{"compound": "C₃H₅ClCu₂N₄S", "space_group": "C2/c", "method": "ML-r2SCAN+rVV10", "predicted least direct gap [eV]": 2.44}